Surrogate-model predictions for known or invented materials (not simulated directly)

compound  space group  system  theory  result
Li2ZnGeBi2O7  Cmce, orthorhombic  -  ML-DFT-r2SCAN  Debye characteristic temperature from the first moment of the phonon spectrum 639 K
Ba8ZnIn2  C2/m, monoclinic  -  ML-DFT-r2SCAN  R(650 nm) 53.3 %
Zr2InAs  P2_1/m, monoclinic  -  ML-DFT-r2SCAN  mean interband ε″ (800–2500 nm) 33.9
LuTaO4  C2/c, monoclinic  germanium at the lutetium position  ML-r2SCAN, against HSE06's band edges  depth of the deepest CTL from the closest band edge 2.36 eV
TiPdCo  Fddd, orthorhombic  -  ML-DFT-r2SCAN  formation energy E_f calculated with spin–orbit coupling (SOC) -0.37 eV atom⁻¹
Ca3Au2Sn4  C2/m, monoclinic  -  ML-DFT-r2SCAN  absorptive part of the interband relative permittivity at 1.5 eV 20.7
K2MgHg2O4  C2/m, monoclinic  for T = 300 K  ML-r2SCAN+rVV10  heat capacity at constant volume (C_v) 2.15 MJ/(m³ K)
Zr3Sn3Rh10Pb6  P4/nmm, tetragonal  -  ML-DFT-r2SCAN  average volume per atom 19.7 Å³/atom
CaAl2Sb2Se7  R-3c  -  ML-DFT-HSE06  density ρ 4.26 g/cc
LaCu  Pnma  -  ML-DFT-r2SCAN  R(550 nm) 59.7 %
BaVSe4  Cm, monoclinic  -  ML-r2SCAN+rVV10  F_vib(1000 K) -468 meV/atom
MnFe2AlN2  P6_3mc, hexagonal  -  ML-DFT-r2SCAN  figure of merit ρ_0λ 31.5 ×10⁻¹⁶ Ω m²
NaNiF6  P6_3/mcm, hexagonal  -  ML-r2SCAN+U  vibrational energy at 0 K 57.1 meV/atom
YTc2Si2  I4mm  -  ML-DFT-r2SCAN  visible light transmittance of a 10 nm film 27.8 %
Ba3Sr9N4F12  P2_12_12, orthorhombic  -  ML-DFT-r2SCAN  pressure coefficient of the band gap dE_g/dP 32 meV/GPa
CuCrTiTe4  Imma, orthorhombic  -  ML-r2SCAN+rVV10  largest local spin moment inside an integration sphere 3.10 μ_B